Read every value below as a machine-learned estimate of what the stated method would give, not as a calculation or measurement. Some random noise has been added.

For substitutional Si on the In site next to Ba on the In sublattice in zinc-blende InP, surrogate HSE06 gives the neutral-pair binding energy (positive when the pair is more stable than its separate neutral parts) as 1.8 eV.
The surrogate HSE06 number for the neutral complex binding energy of substitutional Se on the O site next to the Al_Ge substitutional defect in quartz-type GeO2 is about 0.8 eV.
Surrogate HSE06 pair binding energy for substitutional Ba on the C site in the first coordination shell of Sn on a host lattice site in diamond (remark: all defects neutral): -0.45 eV.
At the surrogate HSE06 level, the pair binding energy for the first-neighbour pair formed by the Ta-on-Al substitution and S occupying one N site in AlN (P63mc) (remark: all defects neutral) is 0.1 eV.
